Machine-learning estimates, not calculations

Ni(111) on W-ended W2B(001) (CuAl2 structure)
functional: ML-estimated r2SCAN+rVV10
remark: this method has passed no lab check, and failed one on pairs that react
work of interfacial separation per unit area: 5.4 J/m²

film of Mo5Si3(110) on LuNbO4(010)
functional: ML-estimated r2SCAN+rVV10
remark: this method failed a lab check: work of separation
interface separation energy: 1.3 J/m²

La(001) coating on SnO2-terminated BaSnO3(001)
functional: ML-estimated r2SCAN+rVV10
remark: this method failed a lab check: a work of adhesion's change between two substrates
work of interfacial separation per unit area: 2.7 J/m²

film of t-HfO2(101) on TbPO4(100)
functional: ML-estimated r2SCAN+rVV10
interface separation energy: 1.6 J/m²

film of β-Co(111) on CuSe2(101)
functional: ML-estimated r2SCAN+rVV10
interface separation energy: 2.4 J/m²

film of Cr2AlC(0001) on IrGe4(0001)
functional: ML-estimated r2SCAN+rVV10
interface separation energy: 3.9 J/m²

film of Ca(110) on tetragonal BaTiO3(110)
functional: ML-estimated r2SCAN+rVV10
remark: this method failed a lab check: work of separation
interface separation energy: 2 J/m²

film of ε-GaSe(0001) on BaBr2(001)
functional: ML-estimated r2SCAN+rVV10
interface separation energy: 0.2 J/m²

film of Cu2CdGeSe4(001) on SiSe2(010)
functional: ML-estimated r2SCAN+rVV10
interface separation energy: 0.4 J/m²

film of hexagonal YSi2(10-10) on GaAs(100)
functional: ML-estimated r2SCAN+rVV10
remark: this method failed a lab check: work of separation
interface separation energy: 2.1 J/m²

film of TaN(10-10) [P-62m] on CoGa(111)
functional: ML-estimated r2SCAN+rVV10
interface separation energy: 4.1 J/m²

Pm-3m Sc3InN(110) on R-3m Al4C3(0001)
functional: ML-estimated r2SCAN+rVV10
remark: this method failed a lab check: work of separation
interface separation energy: 1.4 J/m²

Fm-3m Co2MnGa(110) on I4/mcm Ta2B(001)
functional: ML-estimated r2SCAN+rVV10
interface separation energy: 4.7 J/m²

film of TiB2(0001) on Pt2Si(101)
functional: ML-estimated r2SCAN+rVV10
interface separation energy: 4.6 J/m²

film of ZrMo2(100) on GeS(001)
functional: ML-estimated r2SCAN+rVV10
remark: this method failed a lab check: work of separation
interface separation energy: 3.1 J/m²

film of TiW(100) [bcc (100)] on BaO(100)
functional: ML-estimated r2SCAN+rVV10
remark: this method failed a lab check: work of separation
interface separation energy: 1.4 J/m²

film of MgNb2O6(100) on Si(110)
functional: ML-estimated r2SCAN+rVV10
interface separation energy: 1.1 J/m²

film of PdAs2(110) on SmRh(110)
functional: ML-estimated r2SCAN+rVV10
interface separation energy: 2.7 J/m²

film of LaSn3(100) on ZnGa2S4(100)
functional: ML-estimated r2SCAN+rVV10
remark: this method failed a lab check: work of separation
interface separation energy: 1.1 J/m²

P3121 IrGe4(0001) on Fd-3m ZrW2(111)
functional: ML-estimated r2SCAN+rVV10
interface separation energy: 4.1 J/m²

Fe(110) on Al2O3(11−20) (corundum structure)
functional: ML-estimated r2SCAN+rVV10
remark: this method failed a lab check: a work of adhesion's change between two substrates
work of interfacial separation per unit area: 2 J/m²

film of VTc(110) on ScPd3(100)
functional: ML-estimated r2SCAN+rVV10
interface separation energy: 4 J/m²

film of LiZn(111) on TiRu(111)
functional: ML-estimated r2SCAN+rVV10
interface separation energy: 3.6 J/m²

Ga(010) coating on LaPO4(010)
functional: ML-estimated r2SCAN+rVV10
remark: this method failed a lab check: a work of adhesion's change between two substrates
work of interfacial separation per unit area: 0.5 J/m²